Estimates, from a fitted model

Columns: ML-estimated static dielectric constant; ML-estimated melting point [kelvin]
CaScFeH2S5: 12.9 1129
NaBa2O2N1.7Cl0.3H4I: 8.1 895
PrZnCr5O10 (praseodymium zinc chromium oxide): 12.4 2175
K2ZrPb2O7 (potassium zirconium lead oxide): 18.9 1425
Sc0.09Al0.91N: 10.9 2381
Ag3CoO3 (P-1): 12.2 1077
RbTa0.999Nb0.001S3 (rubidium tantalum niobium sulfide): 33.4 1256
ordered Si0.5Sn0.5O2: 8.8 1794
K3Y(PO4)2: 9.0 1589
Hf0.81Se1.8S0.2: 20.6 1554
Pb0.88Sn0.12Te: 436 1143
Lu0.48Tm0.52VO4 (lutetium thulium vanadium oxide): 11.0 1988
K3Nb2Fe3O11 (potassium niobium iron oxide): 14.9 1529
Rb0.75Cs0.25Mn4P3O12: 9.3 1349
Ba4GdB3O10: 11.8 1784
Cs4Mo2OF10: 6.5 924
K2MgS2O8: 6.2 1056
Lu2TeO2: 20.9 2207
CaBr2O6 (P21/c): 6.8 718
SrCl0.9Br0.1F: 8.0 1251
GdZrTaO6 (gadolinium zirconium tantalum oxide) (Pnma): 31.2 2357
ReC4O4: 4.31 729
PrCrN3 (praseodymium chromium nitride): 28.4 1836
Sr3CaP2O9: 10.9 1970
Sr(BrO3)2: 6.9 776
KGeAlO4: 6.4 1519
TaInNi2O6 (tantalum indium nickel oxide): 14.9 2128
BeFeIrO4(OH): 13.4 1355
LiNO2: 5.8 524
Sr2PrIO6: 16.9 1882
CaGe2B2O8: 8.0 1479
SrZrP2O8: 9.9 1727